Estimated by a model fitted to DFT

According to estimated r2SCAN+rVV10, tetragonal AlInAs2(001) [zincblende (100)] on tetragonal SrWO4(001) has an interfacial work of separation of 0.41 J m-2. According to estimated r2SCAN+rVV10, Fd-3m LiGa(100) on Fd-3m Ge(100) (remark: this method failed a lab check: work of separation) has an interfacial work of separation of 1.67 J m-2.